Approximate values from a learned model for possibly hypothetical materials:

When amorphous Sm2O3 on SiGe is calculated with ML-r2SCAN with hybrid band edges (remark: a learned potential made the glass; this method failed a lab check; 4f levels left out), the electron barrier is 1.77 eV.